According to ML-DFT (r2SCAN), YPd2Al7 in I4/mmm has a ρλ product along the best axis of 13.8 ×10⁻¹⁶ Ω m².